Estimates from a network trained on simulations for known or invented materials (not simulated directly).

With an ML model of a dielectric-dependent hybrid with spin–orbit coupling, we obtain for the interface of β-(AlxIn1−x)2O3 (x = 0.75) with β-Al0.25In0.25Ga1.5O3, coherently strained to (010)-oriented β-Ga2O3 (remark: this method failed a lab check) a conduction-band offset (second layer minus the first layer) of -0.8 eV. Calculations on the interface of β-(AlxGa1−x)2O3 (x = 0.125) with β-Al1.25In0.25Ga0.5O3, coherently strained to (−201)-oriented β-AlGaO3 with an ML model of a dielectric-dependent hybrid with spin–orbit coupling (remark: this method failed a lab check) yield a conduction-band offset (second layer minus the first layer) of 0.6 eV. Calculations on the interface of SrSnO3 with NaSbO3, coherently strained to (001)-oriented SrTiO3 with an ML model of a dielectric-dependent hybrid with spin–orbit coupling (remark: this method failed a lab check) yield a conduction-band offset (second layer minus the first layer) of -1.6 eV. Calculations on β-Al0.5Ga1.5O3/β-Al1.25In0.25Ga0.5O3 on β-Al1.5In0.5O3(001) with an ML model of a dielectric-dependent hybrid with spin–orbit coupling (remark: this method failed a lab check) yield a conduction-band offset (second layer minus the first layer) of 0.3 eV. With an ML model of a dielectric-dependent hybrid with spin–orbit coupling, we obtain for the interface of KTaxSb1−xO3 (x = 0.5) with PbSnO3, coherently strained to (001)-oriented CaZr0.75Ti0.25O3 (remark: this method failed a lab check) a conduction-band offset (second layer minus the first layer) of -0.9 eV. Calculations on the interface of NaTaO3 with Ba0.5Pb0.5Sn0.25Ti0.75O3, coherently strained to (001)-oriented NaTaO3 with an ML model of a dielectric-dependent hybrid with spin–orbit coupling (remark: this method failed a lab check) yield a conduction-band offset (second layer minus the first layer) of -0.6 eV. With an ML model of a dielectric-dependent hybrid with spin–orbit coupling, we obtain for the interface of β-(AlxGa1−x)2O3 (x = 0.625) with β-Al1.25In0.25Ga0.5O3, coherently strained to (010)-oriented β-In0.5Ga1.5O3 (remark: this method failed a lab check) a conduction-band offset (second layer minus the first layer) of -0.4 eV. With an ML model of a dielectric-dependent hybrid with spin–orbit coupling, we obtain for the interface of Ba0.5Sr0.5Zr0.5Sn0.5O3 with Ba0.5Pb0.5Zr0.5Hf0.5O3, coherently strained to (001)-oriented Ba0.5Pb0.5Zr0.5Hf0.5O3 (remark: this method failed a lab check) a conduction-band offset (second layer minus the first layer) of -1.1 eV. Calculations on the interface of β-(InxGa1−x)2O3 (x = 0.125) with β-Al0.25In0.25Ga1.5O3, coherently strained to (010)-oriented β-Al0.5Ga1.5O3 with an ML model of a dielectric-dependent hybrid with spin–orbit coupling (remark: this method failed a lab check) yield a conduction-band offset (second layer minus the first layer) of 0.2 eV. With an ML model of a dielectric-dependent hybrid with spin–orbit coupling, we obtain for the interface of BiScO3 with BaxPb1−xTiO3 (x = 0.5), coherently strained to (001)-oriented Sr0.5Pb0.5Sn0.75Ti0.25O3 (remark: this method failed a lab check) a conduction-band offset (second layer minus the first layer) of -1.0 eV. Calculations on the interface of β-Al2O3 with β-(AlxGa1−x)2O3 (x = 0.375), coherently strained to (001)-oriented β-Ga2O3 with an ML model of a dielectric-dependent hybrid with spin–orbit coupling (remark: this method failed a lab check) yield a conduction-band offset (second layer minus the first layer) of -1.2 eV. With an ML model of a dielectric-dependent hybrid with spin–orbit coupling, we obtain for BaTiO3/Ba0.5Sr0.5TiO3 on SrTiO3(001) (remark: this method failed a lab check) a conduction-band offset (second layer minus the first layer) of 0.0 eV. Calculations on the interface of β-(AlxGa1−x)2O3 (x = 0.125) with β-AlxIn1−xGaO3 (x = 0.5), coherently strained to (010)-oriented β-In0.25Ga1.75O3 with an ML model of a dielectric-dependent hybrid with spin–orbit coupling (remark: this method failed a lab check) yield a conduction-band offset (second layer minus the first layer) of -0.3 eV. With an ML model of a dielectric-dependent hybrid with spin–orbit coupling, we obtain for the interface of KTaxNb1−xO3 (x = 0.5) with SrZrO3, coherently strained to (001)-oriented LaGaO3 (remark: this method failed a lab check) a conduction-band offset (second layer minus the first layer) of 2.3 eV. Calculations on the interface of BiGaO3 with PbTiO3, coherently strained to (001)-oriented K0.5Ag0.5TaO3 with an ML model of a dielectric-dependent hybrid with spin–orbit coupling (remark: this method failed a lab check) yield a conduction-band offset (second layer minus the first layer) of -0.4 eV. With an ML model of a dielectric-dependent hybrid with spin–orbit coupling, we obtain for the interface of SrZrxTi1−xO3 (x = 0.25) with CaSnxGe1−xO3 (x = 0.5), coherently strained to (001)-oriented Ca0.5Pb0.5Zr0.5Ge0.5O3 (remark: this method failed a lab check) a conduction-band offset (second layer minus the first layer) of 0.1 eV. With an ML model of a dielectric-dependent hybrid with spin–orbit coupling, we obtain for the interface of KNbO3 with BaxPb1−xTiO3 (x = 0.5), coherently strained to (001)-oriented Sr0.5Pb0.5Hf0.5Ti0.5O3 (remark: this method failed a lab check) a conduction-band offset (second layer minus the first layer) of 0.3 eV. With an ML model of a dielectric-dependent hybrid with spin–orbit coupling, we obtain for the interface of SrxPb1−xSnO3 (x = 0.5) with SrHfO3, coherently strained to (001)-oriented SrZr0.5Ti0.5O3 (remark: this method failed a lab check) a conduction-band offset (second layer minus the first layer) of 2.2 eV. With an ML model of a dielectric-dependent hybrid with spin–orbit coupling, we obtain for the interface of β-AlxIn1−xGaO3 (x = 0.75) with β-AlGaO3, coherently strained to (001)-oriented β-AlGaO3 (remark: this method failed a lab check) a conduction-band offset (second layer minus the first layer) of 0.6 eV. With an ML model of a dielectric-dependent hybrid with spin–orbit coupling, we obtain for the interface of AgNbO3 with SrxPb1−xSnO3 (x = 0.5), coherently strained to (001)-oriented SrTiO3 (remark: this method failed a lab check) a conduction-band offset (second layer minus the first layer) of 1.1 eV. With an ML model of a dielectric-dependent hybrid with spin–orbit coupling, we obtain for NaSbO3/LaAl0.5Sc0.5O3 on BaTiO3(001) (remark: this method failed a lab check) a conduction-band offset (second layer minus the first layer) of 3.9 eV. With an ML model of a dielectric-dependent hybrid with spin–orbit coupling, we obtain for the interface of BaxSr1−xTiO3 (x = 0.5) with LaAlxSc1−xO3 (x = 0.25), coherently strained to (001)-oriented LaScO3 (remark: this method failed a lab check) a conduction-band offset (second layer minus the first layer) of 2.7 eV. Calculations on the interface of β-(AlxGa1−x)2O3 (x = 0.375) with β-(InxGa1−x)2O3 (x = 0.125), coherently strained to (−201)-oriented β-In0.5Ga1.5O3 with an ML model of a dielectric-dependent hybrid with spin–orbit coupling (remark: this method failed a lab check) yield a conduction-band offset (second layer minus the first layer) of -0.5 eV. With an ML model of a dielectric-dependent hybrid with spin–orbit coupling, we obtain for the interface of KTaO3 with NaTaxSb1−xO3 (x = 0.25), coherently strained to (001)-oriented LaAlO3 (remark: this method failed a lab check) a conduction-band offset (second layer minus the first layer) of 0.4 eV. With an ML model of a dielectric-dependent hybrid with spin–orbit coupling, we obtain for the interface of β-(AlxGa1−x)2O3 (x = 0.125) with β-Al0.75In0.5Ga0.75O3, coherently strained to (001)-oriented β-AlIn0.25Ga0.75O3 (remark: this method failed a lab check) a conduction-band offset (second layer minus the first layer) of -0.2 eV. Calculations on the interface of SrHfxSn1−xO3 (x = 0.5) with KxNa1−xTaO3 (x = 0.5), coherently strained to (001)-oriented Sr0.5Pb0.5HfO3 with an ML model of a dielectric-dependent hybrid with spin–orbit coupling (remark: this method failed a lab check) yield a conduction-band offset (second layer minus the first layer) of -2.5 eV. With an ML model of a dielectric-dependent hybrid with spin–orbit coupling, we obtain for the interface of NaNbO3 with SrxPb1−xHfO3 (x = 0.5), coherently strained to (001)-oriented Ba0.5Pb0.5ZrO3 (remark: this method failed a lab check) a conduction-band offset (second layer minus the first layer) of 1.8 eV. Calculations on PbSnO3/PbHf0.5Sn0.5O3 on NdScO3(001) with an ML model of a dielectric-dependent hybrid with spin–orbit coupling (remark: this method failed a lab check) yield a conduction-band offset (second layer minus the first layer) of 0.3 eV. With an ML model of a dielectric-dependent hybrid with spin–orbit coupling, we obtain for the interface of β-Ga2O3 with β-AlGaO3, coherently strained to (010)-oriented β-Ga2O3 (remark: this method failed a lab check) a conduction-band offset (second layer minus the first layer) of 1.1 eV. Calculations on the interface of BiGaO3 with PbTiO3, coherently strained to (001)-oriented NaTa0.5Sb0.5O3 with an ML model of a dielectric-dependent hybrid with spin–orbit coupling (remark: this method failed a lab check) yield a conduction-band offset (second layer minus the first layer) of -0.6 eV. Calculations on the interface of SrxCa1−xSnO3 (x = 0.5) with La0.5Y0.5Ga0.5Sc0.5O3, coherently strained to (001)-oriented LaAlO3 with an ML model of a dielectric-dependent hybrid with spin–orbit coupling (remark: this method failed a lab check) yield a conduction-band offset (second layer minus the first layer) of 2.3 eV. With an ML model of a dielectric-dependent hybrid with spin–orbit coupling, we obtain for the interface of La0.5Y0.5Al0.75Sc0.25O3 with SrSnO3, coherently strained to (001)-oriented SrTiO3 (remark: this method failed a lab check) a conduction-band offset (second layer minus the first layer) of -2.8 eV.